AgF6MnRh (space group #149) by ML-r²SCAN+U shifted to the HSE06 gap => theoretical maximum power conversion efficiency of a 0.5 μm thick solar cell from direct absorption 1.1 %